## BaCa$_{3}$Ir (space group Pmn2$_{1}$, #31)
ML-r²SCAN+rVV10 results
cohesion energy calculated with SO coupling: 3.3 eV atom⁻¹

## RbBa4Ru3O12 (space group C2/m)
ML-DFT-r2SCAN results
cohesion energy calculated with SO coupling: 5.1 eV atom⁻¹